Estimates, from a fitted model

Columns: ML-estimated volume per atom [Å³]; ML-estimated formation enthalpy [eV/atom]
LiUTaO5 12.4, -3.22
PtTh2 27, -0.87
PuBr4 [C2/m] 33, -1.67
Mo2ThRbClO8 18.2, -2.53
Sm2USeO7 15.1, -3.09
ThAgSb2 26, -0.72
InUKO6 15.3, -2.51
N7H5KO5U 12.0, -0.78
ThBr4O12 15.7, -0.55
Ba2Na2O2Se4U 25, -2.18
PuAs2 21, -0.96
Np2KTe6 33, -1.01
U3Sn7Rh4 21, -0.58
W2ULi2O10 13.7, -2.55
Re2Co3U 14.1, -0.13
U7Rb2 33, 0.17